Surrogate-model predictions for possibly hypothetical materials (not first-principles results)

With ML-r2SCAN+rVV10, we obtain for amorphous Si34As26W23Sn17 oxide (remark: a learned potential made the glass) a tensile modulus of 49.7 GPa.

Calculations on Li2YHoCdSiTe7 in No. 156 with ML-r2SCAN+rVV10 (remark: without LO-TO splitting) yield a highest-frequency Γ mode without LO–TO splitting of 379 1/cm.

With ML-DFT (r2SCAN), we obtain for La2Rh2Ga in C2/c a shear modulus of elasticity of 21.2 GPa.

Calculations on amorphous 86.3ZrO2-5.3Al2O3-8.4SrO (mol%) with ML-r2SCAN+rVV10 (remark: a learned potential made the glass) yield a density of 5.20 g/cm3.